Machine-learning estimates for materials that may not exist (not first-principles results):

amorphous 87SiO2-13Y2O3 (mol%)
functional: ML-r2SCAN meta-GGA
remark: a learned potential made the glass
estimated E_gap (incl. tail states): 4.78 eV

K2GeF6 (P-3m1), Sb on Ge's site
functional: ML-r2SCAN with HSE06 band edges
remark: further charges may be stable
acceptor level (0/-) above Ev: 6.23 eV

amorphous Si79Mg21 oxynitride with 22% N
functional: ML-HSE06 hybrid DFT
remark: a learned potential made the glass
estimated E_gap (incl. tail states): 4.64 eV

amorphous 57GeO2-23MgO-20SiO2 (mol%)
functional: ML-r2SCAN+rVV10
remark: a learned potential made the glass
Young's modulus of elasticity: 69 GPa

NaCaLaF6 (P3)
functional: ML-r2SCAN meta-GGA
high-frequency dielectric constant: 2.37

ZnFe4Ta (F-43m)
functional: ML-r2SCAN, from the Fermi surface
average plasma frequency: 3.30 eV

CuZnS2O8 (C2/m)
functional: ML-r2SCAN meta-GGA
average electron effective mass: 12.5 m₀

Ti5RuSb3 (P63/mcm)
functional: ML-r2SCAN meta-GGA
shear modulus G: 51 GPa

R-3m KTbS2(0001) on P42/mnm SnO2(100)
functional: ML-r2SCAN+rVV10
remark: this method failed a lab check
work per unit area to separate the interface into two free surfaces: 0.44 J m-2

Cs3SbSeS3 (R3c)
functional: ML-HSE06, on the structure from r2SCAN
high-frequency dielectric constant (HSE06): 3.44

In4Al4SbAs7 (P1)
functional: ML-HSE06 hybrid DFT
estimated electronic band gap: 1.48 eV

Sr3BeO4 (Cmmm), V_O
functional: ML-DD-RSH-CAM
remark: further charges may be stable
donor level (+/0) above Ev: 4.93 eV

LiIrGe4 (I4/mcm), (110) surface
functional: ML-r2SCAN meta-GGA
E_vac − EF: 3.92 eV

Ga3CoTi2 (P6_3/mmc)
functional: ML-r2SCAN meta-GGA
formation energy per atom: -0.43 eV atom⁻¹

ZrC(100)/Bi2Se3 monolayer contact
functional: ML-r2SCAN+rVV10 with HSE06 band edges
remark: this method failed a lab check
Schottky barrier height for electrons: -0.85 eV

SnSe(010) (Cmcm) grown on cubic AgSbF6(110)
functional: ML-r2SCAN+rVV10
remark: this method failed a lab check
work per unit area to separate the interface into two free surfaces: 0.59 J m-2

LiUI4Br2 (C2)
functional: ML-r2SCAN+U
formation energy per atom: -1.19 eV atom⁻¹

Al3PtZr2 (P3m1)
functional: ML-r2SCAN meta-GGA
ħω_p: 2.73 eV

NbSi on amorphous ZrO2
functional: ML-r2SCAN meta-GGA
remark: a learned potential made the glass; this method failed a lab check
WF_eff: 4.03 eV

Eu4SrO5 (C222), Li_Sr
functional: ML-r2SCAN with HSE06 band edges
remark: further charges may be stable
acceptor level (0/-) above Ev: 0.28 eV

HfInCuSeS2 (Cmcm), Se–Cu antisite pair, charge: 0
functional: ML-r2SCAN meta-GGA
energy required to interchange two atoms on nearby lattice sites: 2.98 eV

Pd2HfPa (Pbca)
functional: ML-r2SCAN meta-GGA
bulk modulus: 140 GPa

tin dioxide(100) surface (Pna2_1), from the bulk band edges
functional: ML-HSE06 hybrid DFT
ionization potential (IP): 9.13 eV

Mg6BiSbN2 (Fm-3m), (331) surface
functional: ML-r2SCAN+rVV10
specific surface energy: 1.09 J m-2